Estimates from a network trained on simulations for materials that may not exist:

| Formula | Space group | Theory | Result |
|---|---|---|---|
| Ir4Mo5 intermetallic | I4/mmm, No. 139 | ML-r2SCAN | permittivity at 633 nm (ε1) -1 |
| In4O3(AsO4)2 | P-1 | ML-r2SCAN+U and HSE06 | strongest infrared line 709 cm-1 |
| palladium vanadium boride PdVB4 | I-4m2, No. 119 | ML-r2SCAN | lowest plasma frequency 2.4 eV |
| Ag2AuIn2 intermetallic | P-1, No. 2 | ML-r2SCAN | elastic constant (C66) 22 GPa |
| RuAl(110) on top of LiCl(001) (rock salt structure) | - | ML-r2SCAN+rVV10 | spacing 2.8 Å |
| K2CaThTe4 | P2/m | ML-HSE06 | estimated least direct gap with spin-orbit coupling 1.8 eV |
| Sc3Al intermetallic | P63/mmc, No. 194 | ML-r2SCAN | mean sound speed 4.2 km/s |
| P4/nmm LaOF(101) on Fdd2 Sr3As4(010) | - | ML-r2SCAN+rVV10 with HSE06 band edges | conduction offset (film less substrate) 2.0 eV |